Machine-learning estimates, not calculations

BiInO3(010)/BaZnF4(010) junction by estimated r²SCAN+rVV10 => ideal work of separation (W_sep) 0.8 J/m2
Ge(100)/SrP(10-10) junction by estimated r²SCAN+rVV10 => ideal work of separation (W_sep) 1.62 J/m2